Estimates for ideal, clean interfaces

Calculations on P6₃/mmc WSe₂(0001) with a P6₃/mmc Hf(101̄1) overlayer with ML-estimated r2SCAN+rVV10 (remark: this method failed a lab check: work of separation) yield a work of interfacial separation of 1.6 J m⁻².
With ML-estimated r2SCAN+rVV10, we obtain for Pm3̄n Nb₃Pt(100) with a Cmmm Nb₅B₆(010) overlayer a work of interfacial separation of 4.75 J m⁻².
With ML-estimated r2SCAN+rVV10, we obtain for the AgMg(110)/Y-terminated YB₂(0001) interface (remark: this method has passed no lab check, and failed one on pairs that react) a work of separation (WoS) of 1.91 J m⁻².
Calculations on Fddd TiSi2(010) on R-3m RbLaS2(0001) with ML-estimated r2SCAN+rVV10 (remark: this method failed a lab check: work of separation) yield a work of interfacial separation of 0.33 J m⁻².
With ML-estimated r2SCAN+rVV10, we obtain for Pm3̄m TiRe(111) with a Fm3̄m Rh(110) overlayer a work of interfacial separation of 6.23 J m⁻².
With ML-estimated r2SCAN+rVV10, we obtain for Fm3̄m NaBr(100) with a Fd3̄m ZnRh₂O₄(100) overlayer a work of interfacial separation of 1.05 J m⁻².
Calculations on Ibam Ti6Ge5(010) on P-3m1 CaMg2N2(0001) with ML-estimated r2SCAN+rVV10 (remark: this method failed a lab check: work of separation) yield a work of interfacial separation of 1.85 J m⁻².
Calculations on Cmc2₁ WP₂(021) with a P4₂/mnm IrO₂(110) overlayer with ML-estimated r2SCAN+rVV10 yield a work of interfacial separation of 2.21 J m⁻².